Surrogate-model predictions

estimated HSE06 predicts that As on O's site next to Zr on Hf's site in monoclinic HfO2 [P21/c] has a binding energy (positive if they attract) (As_O(+2) + Zr_Hf(0) → As_O–Zr_Hf(+2)) of 0.15 eV.